Estimated by a model fitted to DFT

Formula, Method, Work of separation per unit area [J m-2]
Co2FeSi (100) (Fm-3m)/NbIr3 (110) (Pm-3m) interface, estimated r2SCAN+rVV10, 5.68